Properties predicted by machine learning for materials that may not exist:

When orthorhombic Ta$_2$Pd$_2$Pt in No. 65 is calculated with ML-r2SCAN, the D(E$_F$) with spin-orbit interaction is 0.611 per eV per atom.